Estimated by a model fitted to DFT

TiSi2 (Fddd), C(Ti) diffusing via V(Ti), C54
functional: ML-estimated r2SCAN
diffusion barrier: 4.11 eV

AlAs (F-43m), Ta atom at an interstitial site in charge state 0, zinc-blende
functional: estimated HSE06
migration barrier: 1.93 eV

ZnS (F-43m), vanadium diffusing interstitially, zinc-blende, q=+2
functional: ML-HSE06 hybrid DFT
migration barrier: 1.27 eV

β-Ga2O3 (C2/m), complex of In on the Ga site and an extra, interstitial Co atom
functional: ML-estimated HSE06
equilibrium binding energy at mid-gap: -0.07 eV

InGaZnO4 (P2/m), Mg_In substitutional defect in the first coordination shell of one Si atom in place of a host O atom, an ordered alloy
functional: ML-estimated HSE06
remark: shallow levels aren't counted
+3/+1 thermodynamic level (from VBM): 1.96 eV

wurtzite AlN, Co interstitial carrying total charge +3
functional: estimated r2SCAN
kinetic barrier to long-range diffusion: 2.83 eV

SiC, C-site F with an adjacent C vacancy with charge +1, 4H
functional: ML-r2SCAN
migration energy: 3.93 eV

zinc-blende InP (F-43m), iron on the indium site paired with a lithium interstitial
functional: surrogate HSE06
binding energy (positive if they attract) (Fermi level at mid-gap): 0.47 eV

cuprite Cu2O, nitrogen at an oxygen site paired with a vacancy on the copper site
functional: ML-estimated HSE06
remark: shallow levels aren't counted
E(+1/0) − E_VBM: 0.59 eV

HfZrO4 (Pc), nearest-neighbor pair of Ag in place of one Hf atom and an Ag atom occupying a Hf site, an ordered alloy
functional: estimated HSE06
binding energy (positive if they attract) (Ag_Hf(-2) + Ag_Hf(-1) → Ag_Hf–Ag_Hf(-3)): 0.6 eV

argutite (GeO2), Ga substituting for Ge immediately neighbouring La on the Ge sublattice
functional: estimated HSE06
neutral complex dissociation energy: 1.03 eV

h-BN (P63/mmc), substitutional Al on the B site adjacent to an interstitial Ni atom
functional: ML-predicted HSE06
fixed-charge binding energy for Al_B(0) + Ni_i(+2) → Al_B–Ni_i(+2): 0.56 eV

molybdenite (MoS2) (P63/mmc), complex of carbon substituting for molybdenum and lanthanum in place of one molybdenum atom
functional: surrogate HSE06
remark: shallow levels aren't counted
ε(+1/0) referenced to the valence band edge: 0.08 eV

hafnon, HfSiO4, Ar interstitial [0]
functional: ML-predicted r2SCAN
activation energy for migration: 0.17 eV

tetragonal ZrO2, Ru interstitial carrying total charge +1
functional: surrogate r2SCAN
activation energy for migration: 2.13 eV

wurtzite ZnO (P63mc), complex of Be replacing a Zn atom and substitutional S on the O sublattice
functional: estimated HSE06
remark: shallow levels aren't counted
transition level below conduction band (+1/0): 2.16 eV

quartz (SiO2) (P3221), Al on Si's site next to Nb on Si's site
functional: ML-HSE06
remark: shallow levels aren't counted
transition level above valence band (+1/0): 0.5 eV

Si, defect pair of a vanadium substitutional and interstitial Mn
functional: ML-HSE06
remark: shallow levels aren't counted
(+2/+1) double donor level above the valence band: 0.04 eV

rock-salt MgO, N_O substitutional defect in the first coordination shell of the C_i defect
functional: surrogate HSE06
remark: shallow levels aren't counted
transition level for -2/-3 relative to the VBM: 5.89 eV

monoclinic hafnium(IV) oxide, As on the Hf site next to vanadium in an interstitial position
functional: ML-estimated HSE
binding energy (positive if they attract) (Fermi level at the conduction band's bottom): 1.06 eV

corundum (Al2O3), Ag on Al's site next to Li on Al's site
functional: ML-predicted HSE06
remark: shallow levels aren't counted
transition level above valence band (+1/0): 0.65 eV

wurtzite BeO (P63mc), P_Be substitutional defect directly beside the Cd-on-Be substitution
functional: ML-HSE06
remark: shallow levels aren't counted
-3/-5 ionization level above the VBM: 9.27 eV

zinc-blende SiGe, substitutional B on the Ge site in the first coordination shell of an interstitial C atom, an ordered alloy
functional: estimated HSE06
remark: shallow levels aren't counted
E(0/-1) − E_VBM: 0.64 eV

β-Si3N4, nearest-neighbor pair of a K_i interstitial and B in place of one Si atom
functional: ML-estimated HSE06
binding energy (positive if they attract) (between neutral defects): 5.67 eV

zinc-blende GaP (F-43m), first-neighbour pair formed by K at a site normally held by Ga and an extra Fe atom between lattice sites
functional: ML-HSE06
remark: shallow levels aren't counted
0/-1 charge-state transition energy above the VBM: 0.59 eV

rutile SnO2 (P42/mnm), Li_Sn-C_i pair
functional: ML-predicted HSE06
remark: shallow levels aren't counted
transition level above valence band (+3/+2): 0.4 eV

ZnTe (F-43m), Al on Zn's site next to interstitial vanadium (V, which isn't a vacancy)
functional: ML-predicted HSE06
E_bind (isolated defects minus complex) for Fermi level at the valence band maximum: -0.6 eV

zinc-blende ZnSe (F-43m), Al_Zn-P_Zn pair
functional: ML-predicted HSE06
binding energy at E_F = mid-gap: -0.15 eV

diamond-cubic Ge (Fd-3m), nearest-neighbour configuration of Br on the Ge sublattice and the Ge_i defect
functional: surrogate HSE06
binding energy evaluated at the valence band's top: 0.51 eV

2H-WSe2, substitutional I on the Se site as a nearest neighbour of an interstitial W atom
functional: ML-predicted HSE06
equilibrium binding energy at mid-gap: -0.53 eV

bixbyite In2O3, Ca_In-Nb_In complex
functional: estimated HSE06
remark: shallow levels aren't counted
+2/+1 level below the conduction band minimum: 2.56 eV

wurtzite GaN, Y at a site normally held by Ga and Li substituting for Ga on neighbouring sites
functional: ML-estimated HSE06
remark: shallow levels aren't counted
energy of the +1/0 transition above the valence band top: 0.11 eV